Estimates for ideal, clean interfaces

At the ML-predicted r2SCAN+rVV10 level, I4/mcm Hf2Ge(112) deposited on Fd-3m LaRh2(111) shows a work of separation of 3.89 J/m².

At the ML-predicted r2SCAN+rVV10 level, P2/c MgWO4(010) on P42/mnm CoF2(100) shows a work of separation of 0.67 J/m².